# Neural-network predictions for possibly hypothetical materials (not first-principles results)

When WAs2O7 (P21/c) is calculated with ML-DFT-HSE06, the predicted bandgap is 4.17 eV.
When Li2Mo2Se3 (P1) is calculated with ML-DFT-r2SCAN, the hole mass is 2.13 m0.
We ran ML-r²SCAN+rVV10 with HSE06 band edges on the interface between NiAl(110) and MgWO₄(010) and found that its Schottky barrier height for electrons is 0.63 eV.
We ran ML-DFT-r2SCAN on PtTi₂O₆ (platinum titanium oxide) (Pnnm) and found that its bulk modulus is 213 GPa.
When Li₂ScBi₂Se (lithium scandium bismuth selenide) (P3m1) is calculated with ML-r²SCAN+rVV10, the predicted bandgap is 0.00 eV.
We ran ML-DFT-HSE06 on the (010) surface plane of HfO₂ (hafnium oxide) (Pbcn) (from the bulk band edges) and found that its ionization energy is 8.44 eV.
We ran ML-r²SCAN+rVV10 on a NaLa(GeO₃)₂(010) slab (Pmc2₁) and found that its surface energy γ is 1.29 J/m^2.
We ran ML-r²SCAN+rVV10 on Ag(110) on a La₂Hf₂O₇(110) substrate (remark: this method failed a lab check) and found that its work of separation is 0.65 J/m^2.
We ran ML-DFT-r2SCAN on YbAuSb (ytterbium gold antimonide) (P6₃/mmc) and found that its ħω_p is 1.60 eV.
We ran ML-RPBE on the (111) surface plane of YCuAs₂ (yttrium copper arsenide) (P4/nmm) and found that its OH adsorption energy using the revised PBE functional of Hammer, Hansen and Nørskov is -0.97 eV.
We ran ML-DFT-r2SCAN on the interchange of one Sc atom and one Y atom in YScO₃ (yttrium scandium oxide) (Ibca) (charge: 0) and found that its formation energy of a pair of neighbouring anti-site defects is -0.18 eV.
When β-In0.5Ga1.5O3/β-Al0.75Ga1.25O3 on β-Al0.25Ga1.75O3(010) is calculated with an ML model of a dielectric-dependent hybrid+SOC (remark: this method failed a lab check), the valence band offset E_v(first layer) − E_v(second layer) is 0.04 eV.